Properties predicted by machine learning.

When a substitutional scandium impurity at the calcium site in olivine-type Ca<sub>2</sub>SiSe<sub>4</sub> is calculated with ML-r2SCAN+rVV10 with HSE06 band edges (remark: further charges may be stable), the transition level above valence band (+1/0) is 2.56 eV.

When Pb<sub>4</sub>SnSe<sub>2</sub>S<sub>3</sub>(001) (P4/nmm, No. 129) is calculated with ML-DFT-r2SCAN, the ionization potential is 4.44 eV.

When ZrNi<sub>3</sub>/Ga<sub>2</sub>AsP(110) is calculated with ML-r2SCAN with HSE06 band edges (remark: this method failed a lab check), the electron barrier is 0.96 eV.

We ran ML-DFT-r2SCAN on Y3MgRh2 (P-3m1) and found that its formation energy is -0.61 eV per atom.

We ran an ML model of a dielectric-dependent hybrid + SOC on the interface of Ba<sub>0.5</sub>Pb<sub>0.5</sub>Sn<sub>0.75</sub>Ti<sub>0.25</sub>O<sub>3</sub> with SrSnO<sub>3</sub>, (001) orientation, at the in-plane lattice constant of BiScO<sub>3</sub> (remark: this method failed a lab check) and found that its electron barrier from the first layer into the second is -0.53 eV.

When NiAl(110) deposited on Ga<sub>2</sub>O<sub>3</sub>(0001) (corundum type) is calculated with ML-r2SCAN+rVV10 (remark: this method failed a lab check), the work of separation is 1.47 J/m².

We ran ML-r2SCAN+rVV10 on hexagonal LiO(10-10) with a tetragonal TaO<sub>2</sub>(100) overlayer, lattice match 2 (remark: this method failed a lab check) and found that its work of separation is 1.26 J/m².

When Fe on AlGaSb2(001) is calculated with ML-r2SCAN with HSE06 band edges (remark: this method failed a lab check), the electron barrier is 0.51 eV.

We ran ML-r2SCAN on a learned potential's paths on vacancy-mediated strontium self-diffusion in Sr<sub>2</sub>Ge (distrontium germanide) (Pnma, No. 62) (path: the easiest) and found that its migration barrier is 0.47 eV.

When YPt<sub>3</sub>/InAlAs<sub>2</sub>(001) is calculated with ML-r2SCAN with HSE06 band edges (remark: this method failed a lab check), the electron barrier is 0.52 eV.

When PrBi<sub>2</sub>O<sub>4</sub>At (P4/mmm, No. 123) is calculated with ML-DFT-HSE06, the electronic permittivity is 6.42.

When a substitutional zirconium impurity at the lanthanum site in α-La<sub>2</sub>WO<sub>6</sub> is calculated with ML-r2SCAN with HSE06 band edges (remark: further charges may be stable), the transition level above valence band (+1/0) is 3.51 eV.